trigonal Cs$_2$Au [#164], (01$\bar{1}$3) surface plane by ML-r2SCAN+rVV10 → work function 1.87 eV
Tm2Cu2Pb [P4/mbm], (301) surface by ML-r2SCAN meta-GGA → work function 3.63 eV